# ML estimates for materials that may not exist (not simulated directly)

compound & symmetry & theory & estimated least direct gap with spin-orbit coupling [eV] \\
\hline
BeZnCdHgTe4 & P63/mcm & ML-r²SCAN & 0.88 \\